{"compound": "YMn2S4", "space_group": "No. 2", "method": "ML-r2SCAN meta-GGA", "separation of the two highest valence bands in the VBM spin channel [eV]": 0.106}
{"compound": "Ra2Gd(CO3)2F3", "space_group": "No. 60", "method": "ML-r2SCAN meta-GGA", "vibrational Helmholtz free energy at 50 K [meV per atom]": 79.6}